ML estimates for real and hypothetical materials (not first-principles results):

Mg6SeO5 (C2/m, no. 12), calculated at 300 K by ML-DFT-r2SCAN → isotopically pure lattice thermal conductivity 11.1 W/mK
BaPt2S3 (P4_12_12, no. 92), calculated at 300 K by ML-DFT-r2SCAN → isotopically pure lattice thermal conductivity 1.48 W/mK
SrGe2Ga2O8 (Pnma, no. 62), calculated at 300 K by ML-DFT-r2SCAN → isotopically pure lattice thermal conductivity 2.36 W/mK
Cs2InAsTe (Pbcm, no. 57), calculated at 300 K by ML-r2SCAN+rVV10 → isotopically pure lattice thermal conductivity 0.47 W/mK
Sr11Ca2Nb3Co5N16 (Pnna) by ML-DFT-r2SCAN → isotopically pure average lattice thermal conductivity at 300 K (r2SCAN, BTE) 2.66 W/mK
Mg2InNbO6 (R3, no. 146), calculated at 300 K by ML-r2SCAN+U → isotopically pure lattice thermal conductivity 7.7 W/mK
CaMnHfO4 (Pmc2_1, no. 26), calculated at 300 K by ML-r2SCAN+U → isotopically pure lattice thermal conductivity 3.8 W/mK
Cs20Ag8BiAu2Ta9Te40 (F222) by ML-DFT-r2SCAN → isotopically pure average lattice thermal conductivity at 300 K (r2SCAN, BTE) 0.240 W/mK
Sr2Sc2O5 (Pbam, no. 55) by ML-DFT-r2SCAN → isotopically pure average lattice thermal conductivity at 300 K (r2SCAN, BTE) 4.5 W/mK
CdInSbTe (R3m, no. 160), calculated at 300 K by ML-DFT-r2SCAN → isotopically pure lattice thermal conductivity 6.0 W/mK
Ca4YBiTa2O12 (P21), temperature: 300 by ML-DFT-r2SCAN → isotopically pure average lattice thermal conductivity at 300 K (r2SCAN, BTE) 2.00 W/mK
La2AlCrS6 (P2_1/c, no. 14) by ML-DFT-r2SCAN → isotopically pure average lattice thermal conductivity at 300 K (r2SCAN, BTE) 2.94 W/mK
AgGaSiSe4 (I-4) by ML-r2SCAN+rVV10 → isotopically pure average lattice thermal conductivity at 300 K (r2SCAN, BTE) 2.24 W/mK
Ca4GeP4 (P-43n, no. 218) by ML-r2SCAN+rVV10 → isotopically pure average lattice thermal conductivity at 300 K (r2SCAN, BTE) 3.7 W/mK
Cs3In13P10 (R3m, no. 160), temperature: 300 by ML-r2SCAN+rVV10 → isotopically pure average lattice thermal conductivity at 300 K (r2SCAN, BTE) 2.38 W/mK
SrMgCo4O8 (C2/m) by ML-DFT-r2SCAN → isotopically pure average lattice thermal conductivity at 300 K (r2SCAN, BTE) 18.2 W/mK
Na5Al2Zn10In3S20 (P2, no. 3), temperature: 300 by ML-DFT-r2SCAN → isotopically pure average lattice thermal conductivity at 300 K (r2SCAN, BTE) 2.77 W/mK
Fr3TeF8 (I-42m, no. 121), temperature: 300 by ML-DFT-r2SCAN → isotopically pure average lattice thermal conductivity at 300 K (r2SCAN, BTE) 0.45 W/mK
NaLi2Sb (Fm-3m, no. 225), calculated at 300 K by ML-r2SCAN+rVV10 → isotopically pure lattice thermal conductivity 4.0 W/mK
Sr21Y3Mg8O48 (Pna2_1, no. 33), temperature: 300 by ML-DFT-r2SCAN → isotopically pure average lattice thermal conductivity at 300 K (r2SCAN, BTE) 1.75 W/mK
KPm6FePt3O17 (P21) by ML-DFT-r2SCAN → isotopically pure average lattice thermal conductivity at 300 K (r2SCAN, BTE) 3.8 W/mK
Ca7HgO8 (Pmn21) by ML-DFT-r2SCAN → isotopically pure average lattice thermal conductivity at 300 K (r2SCAN, BTE) 6.4 W/mK
SrLaMgNbO6 (Pc), at 300 K by ML-DFT-r2SCAN → isotopically pure lattice thermal conductivity 3.18 W/mK
MgZnV4O10 (Amm2, no. 38), calculated at 300 K by ML-r2SCAN+U → isotopically pure lattice thermal conductivity 3.8 W/mK
ZnIn2SeS3 (P2/m, no. 10), calculated at 300 K by ML-r2SCAN+rVV10 → isotopically pure lattice thermal conductivity 5.5 W/mK
Y2Hf4O11 (C2/c, no. 15), calculated at 300 K by ML-DFT-r2SCAN → isotopically pure lattice thermal conductivity 4.5 W/mK
Sr4Th3P2H2O16 (P-1, no. 2), calculated at 300 K by ML-DFT-r2SCAN → isotopically pure lattice thermal conductivity 1.68 W/mK
V(BF4)2 (C2/m, no. 12), calculated at 300 K by ML-r2SCAN+U → isotopically pure lattice thermal conductivity 1.91 W/mK
Be2Cd3Hg3S16 (P-1) by ML-r2SCAN+rVV10 → isotopically pure average lattice thermal conductivity at 300 K (r2SCAN, BTE) 0.80 W/mK
Sr2Mg2CdGe3Te9 (Cc, no. 9), calculated at 300 K by ML-r2SCAN+rVV10 → isotopically pure lattice thermal conductivity 0.42 W/mK
DyHoSOF2 (P4/nmm), at 300 K by ML-DFT-r2SCAN → isotopically pure lattice thermal conductivity 5.0 W/mK
ZnInBrCl2 (P2_1/m, no. 11) by ML-r2SCAN+rVV10 → isotopically pure average lattice thermal conductivity at 300 K (r2SCAN, BTE) 0.43 W/mK